A fitted model's guesses (not calculations)

Calculations on monoclinic Zr₃Sc₃Fe₃P₅Au₄ (P2/m) with ML-DFT (r2SCAN) yield an imaginary permittivity ε″ at 633 nm of 18.0.

With ML-revTPSS, we obtain for tetragonal Mn-Rh compound MnRh (P4/mmm) an absolute value of the spin polarization at E_F of 0.3 %.

With ML-DFT (r2SCAN), we obtain for GdF4 (I41/amd) a Debye temperature θ_D of 349 K.

With ML-PBEsol+U, we obtain for orthorhombic strontium titanium vanadium oxide Sr₃Ti₂V₅O₁₅ (C222₁) an absolute value of the hydrostatic piezoelectric charge coefficient of 0.43 pC/N.